Machine-learning estimates, not calculations

estimated r²SCAN+rVV10 gives Im-3m Li(110) on Pm-3m Ba3SnO(111) a work of separation of 1.11 J/m².

estimated r²SCAN+rVV10 gives P63/mmc VP(10-10) on Pmc21 AlGaN2(010) [wurtzite (10-10)] (remark: this method failed a lab check: work of separation) a work of separation of 1.34 J/m².

estimated r²SCAN+rVV10 predicts that Ni2Si (100) deposited on OsAl2 (001) (remark: this method failed a lab check: work of separation) has a work of separation of 4.17 J/m².

estimated r²SCAN+rVV10 gives Imm2 Cu2SnTe3(010) on F-43m BeSe(110) (remark: this method failed a lab check: work of separation) a work of separation of 0.21 J/m².